Machine-learning estimates, not calculations

Pnma TlF3(101) on R-3m BaNiF6(10-10)
functional: ML-estimated r2SCAN+rVV10
W_sep: 0.3 J m-2

film of NaTmS2 (0001) on YOF (0001)
functional: ML-estimated r2SCAN+rVV10
W_sep: 0.4 J m-2

SiC (110) (zinc blende type) covered by Sb (0001)
functional: ML-estimated r2SCAN+rVV10
remark: this method failed its lab check
W_sep: 1.18 J m-2

film of TiN (100) on LaGa2 (0001)
functional: ML-estimated r2SCAN+rVV10
W_sep: 1.47 J m-2

film of Ti (0001) on Hf3Ge2 (100)
functional: ML-estimated r2SCAN+rVV10
W_sep: 3.99 J m-2

P63/mmc Be(10-10) on Fd-3m ScNi2(100)
functional: ML-estimated r2SCAN+rVV10
W_sep: 3.98 J m-2

film of Ru2B3 (10-12) on Hf (10-10)
functional: ML-estimated r2SCAN+rVV10
W_sep: 5.38 J m-2

film of Ti5Al2C3 (0001) on FeBO3 (0001)
functional: ML-estimated r2SCAN+rVV10
remark: this method failed a lab check: work of separation
W_sep: 3.52 J m-2